# Machine-learning estimates for possibly hypothetical materials (not simulated directly)

| crystal | symmetry | case | functional | remark | result |
|---|---|---|---|---|---|
| amorphous Co72B19Fe9 | - | - | ML-r2SCAN meta-GGA | a learned potential made the glass | density ρ 8.30 g/cc |
| P₄S₃Y₈ | C2/m | - | ML-r2SCAN meta-GGA | - | estimated VBM–CBM gap 0.00 eV |
| Cs₂Pd₁₂RbSe₆ | Cm | - | ML-r2SCAN meta-GGA | - | estimated VBM–CBM gap 0.00 eV |
| Nb(110) bonded to NiGe(011) | - | - | ML-r²SCAN+rVV10 | this method failed a lab check | ideal work of separation 3.43 J m⁻² |
| bcc wolfram | - | isolated Hf impurity | ML-r2SCAN meta-GGA | - | E_sol relative to the pure solute element -0.17 eV |
| GeSn | P6₃/mmc | neutral vacancy on the Ge sublattice, germanium-rich environment | ML-r2SCAN meta-GGA | - | E_f 1.64 eV |
| CdH₆O₆Sr₂ | P2₁/c | - | ML-HSE06 hybrid DFT | - | estimated VBM–CBM gap 4.99 eV |
| amorphous La52Si40Ti8 oxide | - | - | ML-r2SCAN meta-GGA | a learned potential made the glass | ΔEf -3.42 eV/atom |
| AgCs₂F₇Sn | P4/mbm | - | ML-r²SCAN+rVV10 | - | estimated VBM–CBM gap 2.43 eV |
| GaMgNbZn | P2/m | - | ML-r2SCAN meta-GGA | - | formation energy per atom -0.19 eV/atom |
| C₂Ca₆CuLa₃N₁₀ | P2₁/c | - | ML-r2SCAN meta-GGA | - | estimated VBM–CBM gap 1.17 eV |
| Na3PtIn3O8 | C2/m | - | ML-r2SCAN meta-GGA | - | effective mass of electrons 0.54 m0 |